Machine-learning estimates, not calculations

compound; theory; remark; ideal work of separation [J/m2]
cubic MgPd(110)/orthorhombic Cu₃Ge(001) interface; ML-predicted r2SCAN+rVV10; -; 2.19
hexagonal TaB₂(101̄1)/tetragonal Sn(110) interface; ML-predicted r2SCAN+rVV10; -; 1.52
Pnma GdScO3(100) on P212121 BaSiO3(001); ML-predicted r2SCAN+rVV10; -; 1.18
I4/mmm NbPd3(001) on Pm-3m ThRh3(100); ML-predicted r2SCAN+rVV10; -; 5.16
antifluorite Mg₂Si(110)/orthorhombic CaCl₂(110) interface; ML-predicted r2SCAN+rVV10; -; 0.48
MAX-phase Ti₂AlN(101̄0)/tetragonal TiSb₂(110) interface; ML-predicted r2SCAN+rVV10; -; 1.41
hexagonal Tm(0001)/orthorhombic Ir₂Si(001) interface; ML-predicted r2SCAN+rVV10; -; 4.72
I4/mmm TiAl3(112) on Fm-3m Co2MnSi(111); ML-predicted r2SCAN+rVV10; -; 3.96
fcc Ni(100)/cubic AuZn(111) interface; ML-predicted r2SCAN+rVV10; -; 3.23
orthorhombic Pb₂OClF(010)/cubic BaZrO₃(100) interface; ML-predicted r2SCAN+rVV10; -; 0.52
rhombohedral YOF(011̄2)/trigonal SnS₂(0001) interface; ML-predicted r2SCAN+rVV10; -; 0.4
hexagonal Mo₂GaC(0001)/rhombohedral RbHoO₂(0001) interface; ML-predicted r2SCAN+rVV10; this method failed a lab check: work of separation; 0.42
trigonal Ta₂C(0001)/rhombohedral Ge₄As₂Te₇(0001) interface; ML-predicted r2SCAN+rVV10; this method failed a lab check: work of separation; 2.19
cubic GeTe(111)/hexagonal MoS₂(0001) interface; ML-predicted r2SCAN+rVV10; -; 0.32
orthorhombic CrB(010)/tetragonal Cu₂CdSiTe₄(001) interface; ML-predicted r2SCAN+rVV10; this method failed a lab check: work of separation; 2.24
rhombohedral Y₂C(0001)/cubic YIr₂(110) interface; ML-predicted r2SCAN+rVV10; -; 3.3
tetragonal V₃B₂(110)/trigonal CaCd₂As₂(101̄1) interface; ML-predicted r2SCAN+rVV10; this method failed a lab check: work of separation; 2.42
tetragonal TaO₂(100)/hexagonal Ti(101̄0) interface; ML-predicted r2SCAN+rVV10; -; 3.47
C15 YPt₂(110)/tetragonal Pd₄Se(001) interface; ML-predicted r2SCAN+rVV10; -; 3.45
cubic SnTe(110)/chalcopyrite ZnSnSb₂(110) interface; ML-predicted r2SCAN+rVV10; -; 0.72
Cmcm Pd3Te2(021) on P4/nmm LaCuOS(001); ML-predicted r2SCAN+rVV10; this method failed a lab check: work of separation; 1.34
cubic Ir(110)/hexagonal Zr₅Si₃(0001) interface; ML-predicted r2SCAN+rVV10; -; 6.21
rhombohedral Ge₄As₂Te₇(0001)/orthorhombic Cs₂Se₃(110) interface; ML-predicted r2SCAN+rVV10; -; 0.26
tetragonal TiH₂(112)/orthorhombic SiSe₂(010) interface; ML-predicted r2SCAN+rVV10; this method failed a lab check: work of separation; 0.52